Note: every value here is a machine-learned estimate of the named method's result; none was calculated or measured. Some random noise has been added.

Method: ML-predicted r2SCAN+rVV10; property: relaxed adhesion energy (work per area to split the interface, minimized over which surface keeps the impurity); structure: Ru(0001) on La2SiO5(-101) (X1 oxyorthosilicate structure) with Al at an areal density of 6.9 nm^-2 trapped beneath the film (remark: this method failed a lab check: a work of adhesion's change between two substrates); value: 1.4 J/m².
For Zn occupying one Si site adjacent to Ru on a host lattice site in Si (Fd-3m) (remark: all defects neutral), we find the ML-predicted HSE06 pair binding energy to be 0.77 eV.
The table lists the ML-predicted HSE06 binding energy for the nearest-neighbour configuration of In at a site normally held by W and the As-on-S substitution in WS2 (P63/mmc) (remark: all defects neutral) as 0.41 eV.
This section concerns an interstitial Fe atom in the first coordination shell of Sn occupying one Hf site in HfO2 (Pca21) (remark: all defects neutral), whose pairwise binding energy in ML-predicted HSE06 is about 0.9 eV.
For an interstitial Ag atom and one Na atom in an interstitial position in adjacent positions in the Si lattice, we find the ML-predicted HSE06 pair binding energy (neutral charge states, negative if unbound) to be 0.79 eV.
In the ML-predicted HSE06 description of the Cl_As substitutional defect and Se substituting for As in adjacent positions in the BAs lattice, the binding energy (separated minus paired, all defects neutral) is about 0.9 eV.
Evaluating the interfacial dopant segregation energy for Zn at a site normally held by Si at the interface of Si(110) with an overlayer of VGe2 (remark: an idealized interface) with ML-predicted r2SCAN gives -1.8 eV.
Our ML-predicted HSE06 estimate of the total association energy (energy released when the vacancy and all dopants come together, all species neutral) for the vacancy-centred Be2BV cluster in Ge is 1.3 eV.
The ML-predicted HSE06 result for the neutral-pair binding energy of F occupying one O site next to an interstitial Li atom in InGaZnO4 is 0.1 eV.
For a system consisting of germanium containing an extra Ag atom between lattice sites and As occupying one Ge site as nearest neighbours (remark: all defects neutral), the ML-predicted HSE06 binding energy is 0.2 eV.
For the first-neighbour pair formed by Cu substituting for W and substitutional La on the W site in bulk 2H-WS2, we find the ML-predicted HSE06 binding energy (cost of moving the two defects far apart, all species neutral) to be 1.0 eV.
